Estimated by a model fitted to DFT

diamond cubic Si [Fd-3m], F_i-Li_i pair by surrogate HSE06 -> binding energy (positive if they attract) (between neutral defects) 1.57 eV
monoclinic HfO2, nearest-neighbour configuration of Li at an interstitial site and interstitial Cu by ML-HSE06 (remark: shallow levels aren't counted) -> transition level for +3/+2 relative to the VBM 2.11 eV
monoclinic ZrO2 [P21/c], interstitial Li next to interstitial Ni by ML-HSE06 -> binding energy (positive if they attract) (Li_i(+1) + Ni_i(-1) → Li_i–Ni_i(0)) 0.5 eV
CaF2 [Fm-3m], N migration by the vacancy mechanism, fluorite-type, on F's site, paired with a vacancy of F, charge +1 by ML-estimated HSE06 -> migration energy 1.35 eV
SiC [P63mc], vacancy-mediated Zn diffusion, 4H, on Si's site, paired with a vacancy of Si, charge -2 by ML-predicted r2SCAN -> migration barrier 3.54 eV
w-AlN, nearest-neighbor pair of a Sc_Al substitution and Cl in place of one N atom by ML-HSE06 (remark: shallow levels aren't counted) -> energy of the +1/0 transition above the valence band top 4.78 eV
α-quartz SiO2, F_O-Na_Si complex by ML-HSE06 -> binding energy of the complex formed via F_O(+1) + Na_Si(0) → F_O–Na_Si(+1) 2.73 eV
GaN [P63mc], Co_i(+3), wurtzite by ML-predicted r2SCAN -> long-range migration barrier 2.2 eV
HfZrO4 [Pc], empty Zr lattice site and a vacancy left by a missing Zr atom on neighbouring sites, an ordered alloy by ML-estimated HSE06 -> association energy for v_Zr(-4) + v_Zr(-4) → v_Zr–v_Zr(-8) -1.36 eV
In0.5Ga0.5As, with In and Ga in alternate (001) planes (the real alloy is mostly random), B on Ga's site next to a vacancy of Ga by surrogate HSE06 (remark: shallow levels aren't counted) -> (-1/-2) level measured from the valence band maximum 0.31 eV
α-Al2O3 [R-3c], one Y atom in place of a host Al atom directly beside a single Al interstitial by ML-estimated HSE06 (remark: shallow levels aren't counted) -> +3/+2 thermodynamic level (from VBM) 5.76 eV
Si2N2O [Cmc21], diffusing Cd interstitials in the 0 charge state, orthorhombic by ML-predicted r2SCAN -> migration energy 0.55 eV